Surrogate-model predictions

## I4/mmm NbPd3(001) on I4/mmm Bi2O2Te(103)
surrogate r2SCAN+rVV10 results
remark: this method failed a lab check: work of separation
work of separation: 2.54 J/m²

## rhombohedral Ti5Al2C3 (0001) on top of orthorhombic YCuS2 (100)
surrogate r2SCAN+rVV10 results
remark: this method failed a lab check: work of separation
work of separation: 2.08 J/m²

## P63/mmc Hf(10-10) on I4/mmm Mn2Au(103)
surrogate r2SCAN+rVV10 results
work of separation: 3.38 J/m²

## L21 Co2FeAl (111) on top of zinc-blende BeTe (111)B
surrogate r2SCAN+rVV10 results
remark: this method failed a lab check: work of separation
work of separation: 2.02 J/m²

## cubic CoSi2 (110) on top of cubic HfB12 (111)
surrogate r2SCAN+rVV10 results
work of separation: 4.07 J/m²

## Pm-3m MgPd(111) on Fd-3m LuRh2(111)
surrogate r2SCAN+rVV10 results
work of separation: 3.04 J/m²

## Mg (0001)–TaB (111) interface
surrogate r2SCAN+rVV10 results
remark: this method has passed no lab check, and failed one on pairs that react
work of separation: 2.54 J/m²

## Fm-3m Ac(110) on P6/mmm CoSn(10-10)
surrogate r2SCAN+rVV10 results
work of separation: 2.63 J/m²

## cubic LaRh2 (110) on top of orthorhombic Sb2S3 (100)
surrogate r2SCAN+rVV10 results
remark: this method failed a lab check: work of separation
work of separation: 2.37 J/m²

## C2/c BeP2(11-1) on P42/nmc ZrO2(101)
surrogate r2SCAN+rVV10 results
work of separation: 1.46 J/m²

## I4/mmm Ca4P2O(101) on I-42d CuInSe2(110)
surrogate r2SCAN+rVV10 results
work of separation: 0.83 J/m²

## tetragonal HfH2 (101) on top of tetragonal Ba3SiO5 (110)
surrogate r2SCAN+rVV10 results
remark: this method failed a lab check: work of separation
work of separation: 1.41 J/m²

## cubic TbHg (100) on top of β′-NbRu (110)
surrogate r2SCAN+rVV10 results
work of separation: 3.46 J/m²

## orthorhombic Ni3B (001) on top of orthorhombic ZrPtGe (001)
surrogate r2SCAN+rVV10 results
work of separation: 3.9 J/m²

## Ruddlesden-Popper Ca3Ti2O7 (110) on top of orthorhombic Si2N2O (110)
surrogate r2SCAN+rVV10 results
work of separation: 2.37 J/m²

## cubic ScAl3 (110) on top of tetragonal TiH2 (101)
surrogate r2SCAN+rVV10 results
work of separation: 1.76 J/m²

## Au (001)–B-terminated ScB2 (0001) interface
surrogate r2SCAN+rVV10 results
remark: this method has passed no lab check, and failed one on pairs that react
work of separation: 3.07 J/m²

## P63/mcm Zr5Si3(0001) on Fm-3m PtIn2(111)
surrogate r2SCAN+rVV10 results
work of separation: 3.18 J/m²

## cubic ScAl3 (100) on top of rhombohedral RbHoS2 (0001)
surrogate r2SCAN+rVV10 results
remark: this method failed a lab check: work of separation
work of separation: 0.25 J/m²

## cubic BaMoO3 (111) on top of orthorhombic InGaN2 (010) [wurtzite (10-10)]
surrogate r2SCAN+rVV10 results
remark: this method failed a lab check: work of separation
work of separation: 2.71 J/m²

## SiC (110) (F-43m) on top of monoclinic Cu2SiS3 (010)
surrogate r2SCAN+rVV10 results
work of separation: 2.1 J/m²

## hexagonal BaAg5 (10-10) on top of cubic Nb3Sn (110)
surrogate r2SCAN+rVV10 results
work of separation: 2.95 J/m²

## L21 Co2FeAl (100) on top of cubic Co2MnSi (110)
surrogate r2SCAN+rVV10 results
work of separation: 4.61 J/m²

## P63mc AlN(0001)A on Fm-3m Rb2Te(111)
surrogate r2SCAN+rVV10 results
work of separation: 0.89 J/m²

## orthorhombic AuSn4 (110) on top of cubic K2SiF6 (111)
surrogate r2SCAN+rVV10 results
remark: this method failed a lab check: work of separation
work of separation: 0.19 J/m²

## cubic HoTl (100) on top of monoclinic TaSb2 (10-1)
surrogate r2SCAN+rVV10 results
work of separation: 2.43 J/m²

## monoclinic TaSb2 (20-1) on top of chalcopyrite CaGeN2 (110)
surrogate r2SCAN+rVV10 results
remark: this method failed a lab check: work of separation
work of separation: 1.08 J/m²

## P21/c LaTaO4(100) on I41/a SrMoO4(001)
surrogate r2SCAN+rVV10 results
work of separation: 0.79 J/m²

## P63/mmc Hf3Al3C5(0001) on I4/mcm CuAl2(110)
surrogate r2SCAN+rVV10 results
work of separation: 2.62 J/m²

## Fm-3m Ag(100) on I4/mmm RbAgO(110)
surrogate r2SCAN+rVV10 results
remark: this method failed a lab check: work of separation
work of separation: 0.58 J/m²

## P21/c As2Se3(010) on I-42d CdSnAs2(110)
surrogate r2SCAN+rVV10 results
work of separation: 0.37 J/m²

## I4/mcm Ta2Si(211) on P-3m1 La2O2S(01-11)
surrogate r2SCAN+rVV10 results
remark: this method failed a lab check: work of separation
work of separation: 1.36 J/m²